{"compound": "YCu5Pt6", "space_group": "Immm, No. 71", "method": "ML-r2SCAN", "formation energy per atom including spin-orbit coupling [eV/atom]": -0.37}